Machine-learning estimates, not calculations

{"formula": "monoclinic HfO2", "case": "V_Hf vacancy next to interstitial Be", "xc": "ML-HSE06", "remark": "shallow levels aren't counted", "(+2/+1) level measured from the valence band maximum [eV]": 0.92}